Estimated by a model fitted to DFT

estimated HSE06 predicts that Li on Al's site next to Sn on Al's site in α-Al2O3 (R-3c) has a complex binding energy, Li_Al(-2) + Sn_Al(-1) → Li_Al–Sn_Al(-3) of -0.57 eV. estimated HSE06 predicts that a complex of C at a Hf site and a Fe_i interstitial in polar orthorhombic HfO2 has a charge-neutral pair binding energy of 1.94 eV.